Predictions of a model fitted to DFT

cubic Ce₂O₇P₂ (Fd3̄m)
functional: ML-r²SCAN
predicted band gap: 0.7 eV

Bi5Cu4Se10 (C2/m)
functional: ML-r²SCAN+rVV10
predicted band gap: 0.0 eV